Surrogate-model predictions

crystal	theory	remark	work of separation W_sep [J m⁻²]
Sb(0001) on ZnF2(100) (rutile structure)	estimated r2SCAN+rVV10	this method has passed no lab check, and failed one on pairs that react	0.27
rhombohedral Bi2Te2Se(0001) on top of hexagonal InGaO3(0001)	estimated r2SCAN+rVV10	-	0.25
hexagonal Cr2AlC(0001) on top of cubic RbCaF3(100)	estimated r2SCAN+rVV10	this method failed a lab check: work of separation	0.62
cubic LuMg(111) on top of cubic YNiSb(100)	estimated r2SCAN+rVV10	this method failed a lab check: work of separation	2.39
rhombohedral B(01-12) on top of tetragonal RbAlF4(001)	estimated r2SCAN+rVV10	-	0.33
P-43m Cu3TaSe4(100) on R-3m Ba2NF(10-14)	estimated r2SCAN+rVV10	-	1.3
cubic RuSe2(100) on top of tetragonal Ba2CaWO6(110)	estimated r2SCAN+rVV10	-	0.72
tetragonal W2B(101) on top of rhombohedral Ba3P2O8(01-15)	estimated r2SCAN+rVV10	this method failed a lab check: work of separation	1.44
cubic ZrRh3(100) on top of tetragonal LiOH(001)	estimated r2SCAN+rVV10	this method failed a lab check: work of separation	0.7
cubic ZrRu(110) on top of cubic Ni3Si(110)	estimated r2SCAN+rVV10	-	4.34
monoclinic NbTe2(20-1) on top of hexagonal In2Se3(10-10)	estimated r2SCAN+rVV10	this method failed a lab check: work of separation	0.25
tetragonal Sr4As2O(001) on top of rhombohedral GaGeTe(0001)	estimated r2SCAN+rVV10	-	0.39
cubic LuS(100) on top of cubic YPt2(110)	estimated r2SCAN+rVV10	-	2.64
Pm-3m NdHg(111) on Fddd RuGa2(001)	estimated r2SCAN+rVV10	this method failed a lab check: work of separation	2.36
P-421m BaSe3(100) on R-3m Bi2Se3(0001)	estimated r2SCAN+rVV10	-	0.3
tetragonal Co2B(101) on top of tetragonal GdVO4(110)	estimated r2SCAN+rVV10	this method failed a lab check: work of separation	1.25
Ni(111) on Si2N2O(010) (sinoite structure)	estimated r2SCAN+rVV10	this method failed its lab check	2.46
BaO(001)–Ca(111) interface	estimated r2SCAN+rVV10	this method failed a lab check: a work of adhesion's change between two substrates	0.61
P-62m SrAs(10-10) on P-3m1 BaMg2Sb2(0001)	estimated r2SCAN+rVV10	-	0.9
hexagonal WS2(0001) on top of monoclinic Te2O5(10-1)	estimated r2SCAN+rVV10	-	0.27
orthorhombic Cu3Al(001) on top of cubic Ta(100)	estimated r2SCAN+rVV10	-	3.6
tetragonal VNi3(001) on top of orthorhombic CsCuO(100)	estimated r2SCAN+rVV10	this method failed a lab check: work of separation	1.95
MgSiN2(100)–Tl(0001) interface	estimated r2SCAN+rVV10	this method failed its lab check	0.91
orthorhombic NiGe(101) on top of hexagonal YCu5(10-10)	estimated r2SCAN+rVV10	-	2.94
tetragonal Mo2N(101) on top of cubic LaMg(111)	estimated r2SCAN+rVV10	-	3.19
hexagonal Nb4AlC3(0001) on top of cubic CdTe(111)B	estimated r2SCAN+rVV10	this method failed a lab check: work of separation	2.59
P213 RhSi(111) on R-3m YOF(0001)	estimated r2SCAN+rVV10	this method failed a lab check: work of separation	0.78
trigonal PtSe2(0001) on top of monoclinic Y2SiO5(20-1)	estimated r2SCAN+rVV10	this method failed a lab check: work of separation	0.44
cubic CoGa(110) on top of monoclinic TaAs2(10-1)	estimated r2SCAN+rVV10	-	1.63
tetragonal MoO2(101) on top of hexagonal LiO(11-20)	estimated r2SCAN+rVV10	this method failed a lab check: work of separation	1.89
hexagonal WC(10-10) on top of orthorhombic Ba2ZnBi2(010)	estimated r2SCAN+rVV10	this method failed a lab check: work of separation	1.26
cubic ThTe(110) on top of cubic CoSi2(110)	estimated r2SCAN+rVV10	-	2.77